Estimates for ideal, clean interfaces

compound	theory	work of separation [J/m²]
P21/c Pd7Se2(100) on Fm-3m Pd(100)	ML-r2SCAN+rVV10	2.76